Predictions of a model fitted to DFT for possibly hypothetical materials

Ga₂Pt₃Cu₄ (R-3m); ML-DFT (r2SCAN); resistivity times mean free path along worst axis 17.4 ×10⁻¹⁶ Ω m²
La6ZnAl3 (P21/m); ML-DFT (r2SCAN); sunlight absorbed by an opaque piece 37.3 %
SrNa2GeTeS3 (P1); ML-hybrid DFT (HSE06); reflectance below the gap 0.132
Ce₂Zn₃Si₁₂Ni₉Ge₄ (P4mm); ML-DFT (r2SCAN); interband ε2 (1.5 eV) 24.1
CoSr₃SbO₆ (C2/c); ML-r2SCAN+U; vibrational free energy (200 K) 38.5 meV/atom
GaRu₄₇Co₁₆ (Cm); ML-DFT (r2SCAN); volume 12.8 Å³ per atom
AlScGe₂ (I4/mmm); ML-DFT (r2SCAN); reflectance (633 nm) 60.3 %
BiSr₃P (Pnma); ML-hybrid DFT (HSE06); birefringence 0.067